Neural-network predictions for materials that may not exist (not simulated directly)

Task: estimate the ML-DFT (PBEsol) result for MoO6TaV2(2-1-13) surface in R3, no. 146.
Answer: E_surf 1.6 J m-2

Q: What does ML-r2SCAN meta-GGA give for amorphous zirconia with a Sb3Ta metal gate (remark: a learned potential made the glass)?
A: The work of separation with slabs frozen at the interface geometry is 0.4 J m-2.

Q: What does ML-HSE06 with spin–orbit coupling give for the Ga0.25Al0.75As–InSb0.3125P0.6875 heterointerface, coherently strained to (110)-oriented GaAs (remark: this method failed a lab check)?
A: The band offset VBM(Al0.75Ga0.25As) − VBM(InP0.6875Sb0.3125) is -1.0 eV.

Q: What does ML-r2SCAN meta-GGA give for BaLaO6ScZr(001) surface in P2_1, no. 4?
A: The ionization potential (IP) is 4.9 eV.

Task: estimate the ML-r2SCAN+rVV10 result for Ga2OSr8 in C2/m, no. 12.
Answer: free-carrier plasma frequency 1.6 eV

Q: What does ML-r2SCAN meta-GGA give for a neutral N vacancy in H4MoN4W in P-6m2, no. 187 (nitrogen chemical potential at its upper limit)?
A: The ΔEf is 3.0 eV.

Task: estimate the ML-r2SCAN with HSE06 band edges result for a native N interstitial in C7H12N6 in P-1, no. 2 (in the growth environment that most promotes this defect) (remark: further charges may be stable).
Answer: ΔHf (EF = E_VBM + Eg/2) 2.8 eV

Task: estimate the ML-r2SCAN meta-GGA result for NbO8SiSnTa in R3m, no. 160 (at T = 300 K).
Answer: isotopically pure lattice thermal conductivity 1.7 W m⁻¹ K⁻¹

Q: What does ML-r2SCAN+rVV10 with HSE06 band edges give for substitutional N on the Te site in stannite CdCu2SnTe4 (remark: further charges may be stable)?
A: The ε(0/−) − Ev is 0.0 eV.

Q: What does ML-r2SCAN+rVV10 with HSE06 band edges give for osmium(0001)/Hf-ended strontium hafnate (010)?
A: The electron Schottky barrier is 2.7 eV.

Q: What does ML-r2SCAN meta-GGA give for an Ir2Si/gallium nitride (0001) Schottky contact?
A: The areal energy density of the interface is 1.4 J m-2.

Task: estimate the ML-r2SCAN+rVV10 result for Fm-3m PbS(100) on F-43m AlP(110) (remark: this method failed a lab check).
Answer: work of separation W_sep 0.6 J m-2

Q: What does ML-r2SCAN+U give for CsCuInP6O18 in P-1?
A: The ΔHf is -2.3 eV per atom.

Q: What does ML-r2SCAN+rVV10 give for magnesium(0001) (P6_3/mmc) grown on copper tantalum sulfide (110) (P-43m) (remark: this method failed a lab check)?
A: The work of separation W_sep is 0.9 J m-2.

Q: What does ML-r2SCAN meta-GGA give for FeN5WZr2 in Amm2, no. 38?
A: The bulk resistivity at room temperature is 113 micro-ohm cm.

Task: estimate the ML-HSE06 hybrid DFT result for K2Zn3AlF12 in R-3m.
Answer: predicted electronic band gap 0.0 eV

Task: estimate the ML-HSE06 hybrid DFT result for substitutional B on the P site in LiPSr in P6_3/mmc, no. 194 (remark: further charges may be stable).
Answer: ε(0/−) − Ev 1.1 eV

Q: What does ML-DFT-LDA give for AgBe2AlS4 in Pc?
A: The bulk modulus is 90 GPa.

Task: estimate the ML-r2SCAN+rVV10 result for NH4In(P2O4)2·2H2O in P6222.
Answer: bulk modulus 36 GPa

Q: What does ML-r2SCAN meta-GGA give for a Pt3In/silicon(110) Schottky contact, with P segregated at the interface?
A: The areal energy density of the interface is -1.1 J m-2.

Task: estimate the ML-r2SCAN meta-GGA result for F4H3N14 in P-6, no. 174.
Answer: predicted electronic band gap 3.8 eV

Q: What does ML-r2SCAN meta-GGA give for Au17Cs3Cu13 in P6/mmm, no. 191?
A: The bulk resistivity at room temperature is 12 micro-ohm cm.

Task: estimate the ML-r2SCAN meta-GGA result for Cu and Nd on each other's sites in Nd2Cu2O5 in Pna21 (charge: 0).
Answer: site-exchange energy for two neighboring atoms 2.4 eV

Task: estimate the ML-r2SCAN+rVV10 with HSE06 band edges result for the bismuth telluride (0001) (R-3m)/barium hexafluorogermanate (11-20) (R-3m) heterojunction.
Answer: band offset VBM(Bi2Te3) − VBM(BaGeF6) 5.3 eV